1. CaGdCuS₃ (Cmcm), (021) facet: ML-r2SCAN surface energy 0.58 J/m2